Estimates, from a fitted model

# ML-estimated transverse sound velocity [km/s]; ML-estimated formation energy [eV/atom]; ML-estimated highest optical mode frequency [cm⁻¹]; ML-estimated atomic volume [Å³]
CoLuSb = 2.3 -0.70 230 19.3
KSe = 1.8 -1.10 250 35
K8Zn15.43Cu2.57Sb28 = 1.9 -0.27 220 29
Ge2Sc2Tb = 3.2 -0.95 270 21
Ga2GdK3O6 = 2.7 -2.42 700 16.2
Al6GaO18PrSi3 = 4.7 -3.32 1100 10.1
H9Rb5Zn2 = 1.9 -0.30 1400 20
FeIn = 2.3 0.02 240 17.5
TiBi = 2.0 -0.38 230 24
Cu0.98Ag0.02 = 2.3 0.00 260 11.9
LuNi0.88Co0.12Sn = 2.4 -0.66 230 19.3
GeHf2S = 2.6 -1.23 340 17.9